Estimates, from a fitted model

For each compound: ML-estimated formation enthalpy [eV/atom]; ML-estimated volume per atom [Å³]; ML-estimated linear coefficient of thermal expansion [ppm/°C]; ML-estimated Debye temperature θ_D [K]
S3Si = -0.63 23.9 19 237
Yb₅Ir₄ = -0.67 20.8 12 171
SrPb₃N₂F₂ = -1.15 19.55 19 190
CaHfH₄S₂Cl₆ = -1.39 20.8 24 200
Nd₂Ir₄Rh₆Si₅ = -0.87 15.34 9 335
CuP₀.₁As₀.₉O₅.₅H₄ (space group P-1, #2) = -1.16 9.60 13 394
Hf₆Ni₉N₁₄ = -0.84 9.90 9 490
Mo₆Sn₅ = 0.00 18.54 9 340
SrCoF₄ = -3.23 14.08 15 368
Mn6N4.86I0.54 = -0.45 11.62 12 452
FeCl = -0.83 19.20 21 215
Zn₉Ag₆As₄ = -0.12 17.71 19 222
LaAs₀.₈₉₃P₀.₀₄₇ = -1.67 28.9 11 265
CsAsO₃ = -1.79 19.94 27 203
Y2Os2O7 = -2.44 12.01 6.2 454
PCl₅ = -0.75 28.0 34 160
Bi3O = -0.40 25.8 18 138
K₂TiBr₆ (space group Fm-3m, #225) = -1.69 31.1 36 147
Sm₃Hf₂ClO₈ = -3.73 14.47 9 387
Gd₀.₉₈La₀.₀₂CoO₂.₉₆₈ (space group Pnma, #62) = -2.60 10.58 10 472
AgCO = -0.33 13.63 20 232
Cs₃Na(WO₄)₂ = -2.34 20.5 29 200
GdLa = -0.05 34.9 9 154
Na₃Ag₄As₁₀ = -0.14 23.7 22 193
OsN₄ = 0.57 10.40 12 396
Zr₀.₀₃₄Ru₀.₅₇₁₂B₂Mo₀.₂₄₄₈ = -0.36 8.78 5.9 710
P₂S₃ = -0.25 23.1 26 226
Ag₇S₄ = -0.10 18.97 21 178
Ca₈B₄Te₃O₂₀ = -2.71 13.31 14 401
CoSb0.584As2.336 (space group Im-3) = -0.26 18.30 9 383
YTl₄Ag₂I₆Br₃ = -0.86 34.9 28 114
WI₄O = -0.66 31.8 26 123